Co3Sr on amorphous HfSiO4 was studied in ML-r2SCAN meta-GGA (remark: a learned potential made the glass), where its rigid work of separation equals 1.83 J/m².
La₃Sn in contact with amorphous Al₂O₃ was studied in ML-r2SCAN meta-GGA (remark: a learned potential made the glass), where its rigid work of separation equals 2.78 J/m².
LuTl in contact with amorphous Al₂O₃ was studied in ML-r2SCAN meta-GGA (remark: a learned potential made the glass), where its rigid work of separation equals 2.30 J/m².
Within ML-r2SCAN meta-GGA, crystalline W₃AlN₄ in contact with amorphous Al₂O₃, with 7 O/nm² at the interface (remark: a learned potential made the glass) is found to have a rigid work of separation of 3.77 J/m².
Within ML-r2SCAN meta-GGA, crystalline Zr₃TiN₄ in contact with amorphous HfO₂ (remark: a learned potential made the glass) is found to have a rigid work of separation of 2.15 J/m².
Within ML-r2SCAN meta-GGA, YRu in contact with amorphous HfO₂ (remark: a learned potential made the glass) is found to have a rigid work of separation of 3.23 J/m².
SnTa in contact with amorphous ZrO₂ was studied in ML-r2SCAN meta-GGA (remark: a learned potential made the glass), where its rigid work of separation equals 0.59 J/m².
crystalline MoTa in contact with amorphous HfO₂ was studied in ML-r2SCAN meta-GGA (remark: a learned potential made the glass), where its rigid work of separation equals 2.89 J/m².